Estimates for ideal, clean interfaces

Crystal  Method  Remark  Result
Pca2_1 ZrO2 (100) with an I4/mmm In (110) overlayer  ML-r2SCAN+rVV10  this method failed a lab check: work of separation  work of separation (WoS) 0.42 J/m^2
F-43m BeS (100) with a Fm-3m Pb (100) overlayer  ML-r2SCAN+rVV10  this method failed a lab check: work of separation  work of separation (WoS) 0.55 J/m^2
Pm-3m LaSn3 (100) with a Fd-3m YNi2 (100) overlayer  ML-r2SCAN+rVV10  -  work of separation (WoS) 2.79 J/m^2
I-42d AgInTe2 (001) with a Pm-3m LaSn3 (100) overlayer  ML-r2SCAN+rVV10  this method failed a lab check: work of separation  work of separation (WoS) 1.21 J/m^2
I4/mcm Hf2Si(001) on Pm-3m YZn(100)  ML-r2SCAN+rVV10  -  work of separation (WoS) 3.19 J/m^2
Im-3m Na (100) with a P6/mmm YCu5 (10-10) overlayer  ML-r2SCAN+rVV10  -  work of separation (WoS) 1.22 J/m^2
P6_3mc PbI2 (0001) with a Fm-3m Co (100) overlayer  ML-r2SCAN+rVV10  this method failed a lab check: work of separation  work of separation (WoS) 0.83 J/m^2
Cmcm VB (010) with a Cmmm BiTi8O7 (010) overlayer  ML-r2SCAN+rVV10  -  work of separation (WoS) 3.79 J/m^2
Fm-3m AgCl (100) with an I4/mmm Sm2O2Te (102) overlayer  ML-r2SCAN+rVV10  -  work of separation (WoS) 0.88 J/m^2
P4/nmm LiOH(001) on Cmme Pb2OClF(010)  ML-r2SCAN+rVV10  -  work of separation (WoS) 0.16 J/m^2
P4/mmm NbIr (101) with an I4/mcm Mo5Si3 (110) overlayer  ML-r2SCAN+rVV10  -  work of separation (WoS) 4.45 J/m^2
Rh (001) on top of B-terminated TiB2 (0001)  ML-r2SCAN+rVV10  this method has passed no lab check, and failed one on pairs that react  interfacial cleavage energy 5.77 J/m^2